Estimated by a model fitted to DFT

film of orthorhombic Ni3B(011) on monoclinic Ni3Sn4(100)
functional: ML-estimated r2SCAN+rVV10
interfacial work of separation: 4.1 J/m2

film of hexagonal Zr5Al3C(10-10) on tetragonal ZrAl3(001)
functional: ML-estimated r2SCAN+rVV10
interfacial work of separation: 3.3 J/m2

film of bcc Li(111) on hexagonal GaS(0001)
functional: ML-estimated r2SCAN+rVV10
remark: this method failed a lab check: work of separation
interfacial work of separation: 0.7 J/m2

Au(111)/TiSi(110)
functional: ML-estimated r2SCAN+rVV10
remark: this method has passed no lab check, and failed one on pairs that react
interfacial work of separation: 2.5 J/m2

film of cubic BaMoO3(111) on hexagonal NbSi2(0001)
functional: ML-estimated r2SCAN+rVV10
interfacial work of separation: 3.4 J/m2

film of tetragonal HgCdTe2(001) [zincblende (100)] on cubic ScPdSb(110)
functional: ML-estimated r2SCAN+rVV10
interfacial work of separation: 1.1 J/m2

film of cubic Sc3InN(110) on rock-salt InTe(100)
functional: ML-estimated r2SCAN+rVV10
interfacial work of separation: 1.9 J/m2

film of tetragonal Ta5Si3(101) on α-SnWO4(010)
functional: ML-estimated r2SCAN+rVV10
remark: this method failed a lab check: work of separation
interfacial work of separation: 2.2 J/m2

Fm-3m Au(111) on I4/mcm Ta2B(101)
functional: ML-estimated r2SCAN+rVV10
interfacial work of separation: 3.6 J/m2

Cmcm TiSi2(001) on R-3m BaNiF6(10-10)
functional: ML-estimated r2SCAN+rVV10
remark: this method failed a lab check: work of separation
interfacial work of separation: 2 J/m2

film of cubic CsBr(110) on orthorhombic Ta3N5(001)
functional: ML-estimated r2SCAN+rVV10
interfacial work of separation: 0.6 J/m2

I-42m V3S(110) on P42/mnm RuO2(110)
functional: ML-estimated r2SCAN+rVV10
interfacial work of separation: 4 J/m2

film of C49 ZrSi2(010) on cubic NaCl(100)
functional: ML-estimated r2SCAN+rVV10
remark: this method failed a lab check: work of separation
interfacial work of separation: 0.6 J/m2

film of tetragonal Pd4Se(001) on cubic LaRu2(100)
functional: ML-estimated r2SCAN+rVV10
interfacial work of separation: 4.1 J/m2

film of bcc Nb(110) on tetragonal Ti2N(111)
functional: ML-estimated r2SCAN+rVV10
interfacial work of separation: 4.4 J/m2

film of α-MoGe2(001) on tetragonal Ta3B2(100)
functional: ML-estimated r2SCAN+rVV10
interfacial work of separation: 5.7 J/m2